Properties predicted by machine learning for possibly hypothetical materials:

ML-r2SCAN+rVV10 with HSE06 band edges gives ZnGeN2(010) (Pna2_1) on an OsAs2(010) (Pnnm) substrate a valence band offset of ZnGeN2 with respect to OsAs2 of -1.1 eV.

ML-r2SCAN+rVV10 with HSE06 band edges gives F-43m GaN(111)A on P63/mmc Na3P(0001) a valence band offset of GaN with respect to Na3P of -0.7 eV.

ML-r2SCAN+rVV10 with HSE06 band edges predicts that P4mm PbTiO3(100) on F-43m ZnSe(110), fit 2 has a valence band offset of PbTiO3 with respect to ZnSe of -0.8 eV.

ML-r2SCAN+rVV10 with HSE06 band edges gives GeF2(011) (P2_12_12_1) on a KCl(100) (Fm-3m) substrate a valence band offset of GeF2 with respect to KCl of 0.5 eV.

ML-r2SCAN+rVV10 with HSE06 band edges gives GdTaO4(010) (P2/c) on a MoTe2(0001) (P6_3/mmc) substrate, lattice match 2 (remark: 4f levels left out) a valence band offset of GdTaO4 with respect to MoTe2 of -3.3 eV.

ML-r2SCAN+rVV10 with HSE06 band edges predicts that Sc2O3(110) (Ia-3) on a BiOF(001) (P4/nmm) substrate has a valence band offset of Sc2O3 with respect to BiOF of 0.5 eV.

ML-r2SCAN+rVV10 with HSE06 band edges gives LaCuOSe(102) (P4/nmm) on a SrTiO3(110) (Pm-3m) substrate, lattice match 2 a valence band offset of LaCuOSe with respect to SrTiO3 of 2.6 eV.

ML-r2SCAN+rVV10 with HSE06 band edges predicts that HfO2(010) (Pbca) on a La2GeI2(0001) (R-3m) substrate has a valence band offset of HfO2 with respect to La2GeI2 of -3.3 eV.

ML-r2SCAN+rVV10 with HSE06 band edges predicts that NaBr(100) (Fm-3m) on a Sr2SnS4(100) (Ama2) substrate has a valence band offset of NaBr with respect to Sr2SnS4 of -0.9 eV.

ML-r2SCAN+rVV10 with HSE06 band edges predicts that I4/mmm Ca4Bi2O(001) on P21/m ZrSe3(001) has a valence band offset of Ca4Bi2O with respect to ZrSe3 of 1.1 eV.

ML-r2SCAN+rVV10 with HSE06 band edges predicts that BaMg2As2(10-11) (P-3m1) on an AgGaTe2(110) (I-42d) substrate has a valence band offset of BaMg2As2 with respect to AgGaTe2 of 0.0 eV.

ML-r2SCAN+rVV10 with HSE06 band edges gives TiO2(100) (P4_2/mnm) on a Ta3N5(110) (Cmcm) substrate a valence band offset of TiO2 with respect to Ta3N5 of -1.7 eV.

ML-r2SCAN+rVV10 with HSE06 band edges predicts that AlPO4(0001) (P3_121) on a LaAlO3(110) (Pm-3m) substrate, lattice match 3 has a valence band offset of AlPO4 with respect to LaAlO3 of -1.7 eV.

ML-r2SCAN+rVV10 with HSE06 band edges gives InAs(100) (F-43m) on a Nb2O5(100) (C2/c) substrate a valence band offset of InAs with respect to Nb2O5 of 3.7 eV.

ML-r2SCAN+rVV10 with HSE06 band edges predicts that SrAl4O7(100) (C2/c) on a Ba3In2O6(001) (I4/mmm) substrate has a valence band offset of SrAl4O7 with respect to Ba3In2O6 of -0.9 eV.

ML-r2SCAN+rVV10 with HSE06 band edges gives KNdTe2(10-14) (R-3m) on an AlTaO4(010) (Pbcn) substrate (remark: 4f levels left out) a valence band offset of KNdTe2 with respect to AlTaO4 of 3.1 eV.

ML-r2SCAN+rVV10 with HSE06 band edges gives Pm-3m K3AuO(110) on R-3m KPrS2(0001), fit 2 (remark: 4f levels left out) a valence band offset of K3AuO with respect to KPrS2 of 1.2 eV.

ML-r2SCAN+rVV10 with HSE06 band edges gives F-43m ScNiSb(110) on Pbam PbZrO3(100), fit 2 a valence band offset of ScNiSb with respect to PbZrO3 of 1.9 eV.

ML-r2SCAN+rVV10 with HSE06 band edges gives YF3(010) (Pnma) on a TiO2(110) (P4_2/mnm) substrate, lattice match 2 a valence band offset of YF3 with respect to TiO2 of -3.1 eV.

ML-r2SCAN+rVV10 with HSE06 band edges gives SrO2(001) (I4/mmm) on a CeO2(111) (Fm-3m) substrate a valence band offset of SrO2 with respect to CeO2 of 0.9 eV.

ML-r2SCAN+rVV10 with HSE06 band edges predicts that MoTe2(0001) (P6_3/mmc) on a Sb2Te2Se(0001) (R-3m) substrate has a valence band offset of MoTe2 with respect to Sb2Te2Se of -0.4 eV.

ML-r2SCAN+rVV10 with HSE06 band edges gives BaNiO3(10-10) (P6_3/mmc) on an InP(110) (F-43m) substrate a valence band offset of BaNiO3 with respect to InP of -1.7 eV.

ML-r2SCAN+rVV10 with HSE06 band edges gives NiSi3P4(102) (I-42m) on a La2Zr2O7(110) (Fd-3m) substrate a valence band offset of NiSi3P4 with respect to La2Zr2O7 of 3.4 eV.

ML-r2SCAN+rVV10 with HSE06 band edges predicts that KHgF3(110) (Pm-3m) on an AgGaS2(110) (I-42d) substrate has a valence band offset of KHgF3 with respect to AgGaS2 of -1.1 eV.